{"formula": "WY2O6", "sg": "P212121", "xc": "ML-r2SCAN", "highest longitudinal piezoelectric charge constant d [pC/N]": 2.9}